{"compound": "Pt₉Ga₂Sb", "space_group": "P4/mmm", "method": "ML-r²SCAN", "lowest volume plasmon energy E_p [eV]": 21.6}
{"compound": "In₂AgNiBa", "space_group": "P4/nmm", "method": "ML-r²SCAN", "best-axis ρλ [×10⁻¹⁶ Ω m²]": 12.7}
{"compound": "Au₂LaGe₂", "space_group": "P4/mmm", "method": "ML-r²SCAN", "lateral contraction ratio ν": 0.344}
{"compound": "Li2CuVO4", "space_group": "Pc", "method": "ML-r²SCAN", "magnetic moment per atom [μ_B/atom]": 0.000}